Learned estimates of DFT results for possibly hypothetical materials:

[ML-r²SCAN] orthorhombic TaRhGe(001) surface (Pnma): surface energy = 2.41 J/m²
[ML-r²SCAN] CsCdThPSe2 (Cmcm), (010) surface: surface energy = 0.22 J/m²
[ML-r2SCAN+rVV10] orthorhombic TeOF₂(210) surface (Pca2₁): surface energy = 0.36 J/m²
[ML-r²SCAN] K3V5O14 (P-1), (010) surface: surface energy = 0.26 J/m²